Estimated by a model fitted to DFT

compound  functional  remark  work of separation [J m-2]
rhodium(001)–Mg-terminated potassium magnesium fluoride (001) interface  ML-predicted r2SCAN+rVV10  this method failed a lab check: a work of adhesion's change between two substrates  0.65